Estimates, from a fitted model

For each compound: ML-estimated melting point [K]; ML-estimated highest phonon frequency [cm⁻¹]; ML-estimated bulk modulus [gigapascals]; ML-estimated Debye θ [K]
Gd0.5Eu0.5S1.01O0.015 is 2200 250 67 265
Ti2Fe [I4/mmm, tetragonal] is 1600 304 140 448
NI3 is 310 793 8 102
Pt2W is 2400 175 310 351